Values estimated by a neural network for real and hypothetical materials (not simulated directly)

Calculations on the (110) surface of Ba8La4AlNi5 (space group C2221) with ML-r2SCAN meta-GGA yield an E_surf of 0.4 J/m2.
With ML-r2SCAN meta-GGA, we obtain for a single vanadium impurity atom in Ti (space group P63/mmc) a heat of solution ΔH_sol from the pure element of 0.5 eV.
With ML-r2SCAN meta-GGA, we obtain for In2HgCu2Se5 (space group C2) a formation enthalpy of -0.5 eV per atom.
Calculations on In11Ni9RbCs(0001) surface (space group P-3m1) with ML-r2SCAN meta-GGA yield an E_surf of 0.1 J/m2.
Calculations on beryllium in palladium at 600 K with ML-r2SCAN meta-GGA yield a free energy of grain boundary segregation of -0.5 eV.
Calculations on InNbTiB3 (space group P-3m1) with ML-r2SCAN meta-GGA yield a bulk modulus B of 168 GPa.
With ML-r2SCAN meta-GGA, we obtain for WCGa2(111) surface (space group Cmmm) an E_surf of 1.1 J/m2.
Calculations on Si on N's site in GaAlN2 (space group P3m1) with an ML model of the study of a defect (r²SCAN, against HSE06's band edges) (remark: further charges may be stable) yield a defect formation energy E_f (E_F at midgap, most favorable chemical potentials) of 6.9 eV.